Estimates for ideal, clean interfaces

We ran ML-predicted r²SCAN+rVV10 on Pmmn CuTe(001) on I-42m Cu2CdSnS4(001) (remark: this method failed a lab check: work of separation) and found that its interface separation energy is 0.28 J/m2.

When Pm-3m TmIn3(111) on Fm-3m NbC(100) is calculated with ML-predicted r²SCAN+rVV10, the interface separation energy is 1.61 J/m2.

When Pm-3m HoHg(111) on F-43m CdTe(110) is calculated with ML-predicted r²SCAN+rVV10 (remark: this method failed a lab check: work of separation), the interface separation energy is 1.68 J/m2.

We ran ML-predicted r²SCAN+rVV10 on RbNdSe$_{2}$ (10$\bar{1}$4) with a Ti$_{3}$Al (10$\bar{1}$0) overlayer (remark: this method failed a lab check: work of separation) and found that its interface separation energy is 1.55 J/m2.

We ran ML-predicted r²SCAN+rVV10 on TiRu (100) with a PtCoO$_{2}$ (0001) overlayer and found that its interface separation energy is 6.93 J/m2.

We ran ML-predicted r²SCAN+rVV10 on LiBr (100) with a SrRuO$_{3}$ (100) overlayer (remark: this method failed a lab check: work of separation) and found that its interface separation energy is 0.86 J/m2.

When I4/mmm ZrH2(112) on Fm-3m K2Te(111) is calculated with ML-predicted r²SCAN+rVV10 (remark: this method failed a lab check: work of separation), the interface separation energy is 0.82 J/m2.

When MgAl$_{2}$O$_{4}$ (100) with a Zr$_{3}$Ge (100) overlayer is calculated with ML-predicted r²SCAN+rVV10 (remark: this method failed a lab check: work of separation), the interface separation energy is 2.62 J/m2.

When P63/mmc Re(10-11) on Pbcn BiVO4(010) is calculated with ML-predicted r²SCAN+rVV10 (remark: this method failed a lab check: work of separation), the interface separation energy is 1.64 J/m2.

When P-4m2 AlInP2(001) [zincblende (100)] on I-42d ZnCN2(100) is calculated with ML-predicted r²SCAN+rVV10, the interface separation energy is 0.69 J/m2.

We ran ML-predicted r²SCAN+rVV10 on a Na (110)/Mo-terminated Mo$_{3}$Si (110) (A15 type) stack (remark: this method has passed no lab check, and failed one on pairs that react) and found that its work of interfacial separation per unit area is 1.42 J/m2.

When Fm-3m Rb2PbCl6(111) on I41/amd CaCrO4(100) is calculated with ML-predicted r²SCAN+rVV10, the interface separation energy is 0.42 J/m2.

When RuTe$_{2}$ (100) with a VN (100) overlayer is calculated with ML-predicted r²SCAN+rVV10 (remark: this method failed a lab check: work of separation), the interface separation energy is 1 J/m2.

When ZrS$_{2}$ (0001) with an AlB$_{2}$ (10$\bar{1}$2) overlayer is calculated with ML-predicted r²SCAN+rVV10 (remark: this method failed a lab check: work of separation), the interface separation energy is 0.63 J/m2.

When I-4 Zr3Te(110) on P-4m2 Si3Ge(110) [diamond structure (100)] is calculated with ML-predicted r²SCAN+rVV10 (remark: this method failed a lab check: work of separation), the interface separation energy is 4.29 J/m2.

When LaPb$_{3}$ (111) with a Ti$_{5}$Si$_{4}$ (100) overlayer is calculated with ML-predicted r²SCAN+rVV10, the interface separation energy is 2.04 J/m2.